# Estimates from a network trained on simulations for known or invented materials (not first-principles results)

compound  symmetry  functional  elastic shear modulus [GPa]
tetragonal Ba2Mg3AlSn4  P-4m2  ML-r2SCAN  23